Rough figures, taken from calculations and perturbed at random.

When a Mg_Ga-C_Ga pair in gallium(III) nitride is treated with approximate HSE06, the binding energy Eb (energy cost of separating the pair) for C_Ga•• + Mg_Ga′ -> (C_Ga-Mg_Ga)• is about 1.56 eV.
Approximate PBE0 | a V_N-Mg_Si pair in beta-silicon nitride | binding energy Eb (energy cost of separating the pair) for Mg_Si′′ + V_N× -> (Mg_Si-V_N)′′ | 1.2 eV
Result for a Cu_i-Ba_Hf pair in monoclinic hafnium dioxide (No. 14), approximate HSE06 level, binding energy Eb (energy cost of separating the pair) for Ba_Hf′′ + Cu_i′ -> (Ba_Hf-Cu_i)′′′: 0.2 eV.
If approximate HSE06 is used for a Sr_Hf-N_O pair in monoclinic ordered Hf0.5Zr0.5O2 (No. 7, long-range-ordered alloy), the resulting binding energy Eb (energy cost of separating the pair) for N_O′ + Sr_Hf′′ -> (N_O-Sr_Hf)′′′ is -0.69 eV.
Estimated binding energy Eb (energy cost of separating the pair) for EF at the CBM for Al on Ga's site next to Sn on In's site in InGaZnO4 (P2/m, an ordered alloy) (approximate HSE06): 0.49 eV.
Based on approximate PBE0, the binding energy Eb (energy cost of separating the pair) for F_O′ + Ge_Y′′′ -> (F_O-Ge_Y)′′′′ for a Ge_Y-F_O pair in C-type yttrium(III) oxide (remark: some electrons of F_O–Ge_Y(-4) may be the host's own; the host may rearrange around F_O–Ge_Y(-4); some electrons of Ge_Y(-3) may be the host's own) is estimated at about 0.89 eV.
For a Zr_Al-C_O pair in alpha-aluminium oxide (No. 167), the binding energy Eb (energy cost of separating the pair) for C_O× + Zr_Al• -> (C_O-Zr_Al)• at the approximate HSE06 level of theory is 0.69 eV.
The approximate r2SCAN result for the binding energy Eb (energy cost of separating the pair) for F_O• + Zr_Al• -> (F_O-Zr_Al)•• of a Zr_Al-F_O pair in alpha-aluminium oxide is about -0.2 eV.
When a V_Ga-F_O pair in β-gallia (No. 12) (remark: v_Ga can rearrange into a lower defect) is treated with approximate HSE06, the binding energy Eb (energy cost of separating the pair) for F_O• + V_Ga× -> (F_O-V_Ga)• is 0.7 eV.
The approximate r2SCAN data give the binding energy Eb (energy cost of separating the pair) for Al_Si× + V_O•• -> (Al_Si-V_O)•• for a V_O-Al_Si pair in zircon (ZrSiO4) as 0.88 eV.
[approximate r2SCAN] The binding energy Eb (energy cost of separating the pair) for C_N• + O_i• -> (C_N-O_i)•• for C on N's site next to interstitial O in β-Si3N4 (P63/m) is about 2.3 eV.
According to approximate PBE0, the binding energy Eb (energy cost of separating the pair) for F_O• + V_O•• -> (F_O-V_O)••• for a V_O-F_O pair in hexagonal germanium oxide (remark: F_O–v_O(+3) may not be converged) equals -0.71 eV.
The approximate PBE0 number for the binding energy Eb (energy cost of separating the pair) for O_N′ + O_N′ -> (O_N-O_N)′′ of an O_N-O_N pair in β-silicon nitride (remark: the host may rearrange around O_N–O_N(-2); the host may rearrange around O_N(-1)) is 0.68 eV.
Turning to N on O's site next to a vacancy of O in ZrSiO4 (I41/amd) (remark: N_O–v_O(+4) may not be converged; N_O(+5) can rearrange into a lower defect; N_O(+5) may not be converged; the host may rearrange around N_O(+5)), the approximate HSE06 binding energy Eb (energy cost of separating the pair) for EF at the VBM amounts to about -3.46 eV.
